Values estimated by a neural network for real and hypothetical materials (not calculations)

Hf₀.₆B₀.₄O₁.₈/GaN interface; ML-r2SCAN with hybrid band edges (remark: a learned potential made the glass; this method failed a lab check); conduction band offset (barrier for electrons): 2.6 eV
amorphous La0.6Y0.4O1.5 on GaN; ML-r2SCAN with hybrid band edges (remark: a learned potential made the glass; this method failed a lab check); conduction band offset (barrier for electrons): 1.6 eV